According to ML-DFT-r2SCAN, Mn and Pb on each other's sites in Mn6Pb16P7 (space group Fm-3m) (charge: 0) has a site-exchange energy for two neighboring atoms of 1.39 eV. According to ML-DFT-r2SCAN, the niobium–vanadium anti-site defect pair in orthorhombic NbVO5 (space group Pnma) (charge: 0) has a site-exchange energy for two neighboring atoms of 1.39 eV.